# Properties predicted by machine learning for real and hypothetical materials

[ML-r²SCAN] CoGe₂Pt (Cmcm, No. 63): shear modulus μ = 68 GPa